Properties of P2N
ML-estimated formation enthalpy: -0.33 eV/atom